Estimates from a network trained on simulations for materials that may not exist (not simulated directly):

When SrMg5Sn2 (P-62m) is calculated with ML-DFT (r2SCAN), the volume is 26.2 Å³ per atom. We ran ML-DFT (r2SCAN) on Rh2AgPd2 (P4/mmm) and found that its volume is 14.9 Å³ per atom. We ran ML-DFT (r2SCAN) on MnCoPd2 (R-3m) and found that its volume is 14.1 Å³ per atom. We ran ML-r2SCAN+U on SrUO3 (Imma) and found that its volume is 16.1 Å³ per atom. We ran ML-DFT (PBEsol) on NdNi2Si2 (I4/mmm) and found that its volume is 15.3 Å³ per atom. When CrPt6Ge (P4/mmm) is calculated with ML-DFT (r2SCAN), the volume is 14.9 Å³ per atom. We ran ML-DFT (r2SCAN) on YZrCu6 (Pmm2) and found that its volume is 15.2 Å³ per atom. We ran ML-r2SCAN+rVV10 on Rb3La3US8 (R-3m) and found that its volume is 31.8 Å³ per atom.